Compound, Space group, System, Theory, Remark, Result
monolayer HfSe2 on TiS2, -, -, ML-r2SCAN+rVV10 with HSE06 band edges, this method failed a lab check, electron barrier height 1.03 eV
Na₂InAlTe₄, C2, (010) surface, ML-r2SCAN+rVV10, -, surface energy γ 0.31 J/m2
Zn4(P2S6)3, C2/m, -, ML-r2SCAN and r2SCAN+rVV10, -, ε∞ 4.89
Li₂NiW₂O₈, P-1, -, ML-r2SCAN+U, without LO-TO splitting, highest Γ-point phonon frequency 905 cm^-1
BiTa₃O₉, P2₁/m, -, ML-HSE06, -, estimated band gap Eg 4.28 eV
NpO(AsO₄), C2/c, -, ML-HSE06, -, ε∞ 3.40
"crystalline W₃Ir electrode on hafnium oxide, with 4.5 O/nm² at the interface", -, -, ML-r2SCAN, a learned potential made the glass, ideal work of separation with unrelaxed surfaces 3.04 J/m2
CuSb2PbO6F2, C2/c, -, ML-r2SCAN, -, electron effective mass m* 5.0 m0